Machine-learning estimates, not calculations

Crystal, Theory, Remark, Ideal work of separation [J m⁻²]
MoN(10−11)/Al(001) interface, ML-estimated r2SCAN+rVV10, "this method has passed no lab check, and failed one on pairs that react", 3.1
cubic NiMnSb(111) on antiperovskite Ti3InN(100), ML-estimated r2SCAN+rVV10, -, 3.1
tetragonal PdHg(111) on zinc-blende AlSb(110), ML-estimated r2SCAN+rVV10, this method failed a lab check: work of separation, 1.7
Fm-3m Pt(111) on R-3m MgB9N(0001), ML-estimated r2SCAN+rVV10, this method failed a lab check: work of separation, 4.6
antifluorite Ir2P(100) on orthorhombic HfSi(001), ML-estimated r2SCAN+rVV10, -, 5.1
Im-3m Cr(110) on I-42d ZnSnP2(110), ML-estimated r2SCAN+rVV10, this method failed a lab check: work of separation, 2.8
P63/mmc Er(0001) on R-3 BiI3(0001), ML-estimated r2SCAN+rVV10, this method failed a lab check: work of separation, 1.7
P63/mmc Co(0001) on Pm-3n Mo3Ge(100), ML-estimated r2SCAN+rVV10, -, 4.1
rhombohedral Bi2Te2Se(0001) on hexagonal InGaO3(0001), ML-estimated r2SCAN+rVV10, -, 0.2
pyrite-type RuSe2(100) on tetragonal Ba2CaWO6(110), ML-estimated r2SCAN+rVV10, -, 0.7
D0a TaNi3(001) on trigonal Li2ZrF6(10-11), ML-estimated r2SCAN+rVV10, this method failed a lab check: work of separation, 0.4
body-centered tetragonal In(110) on 1T'-MoTe2(001), ML-estimated r2SCAN+rVV10, -, 0.6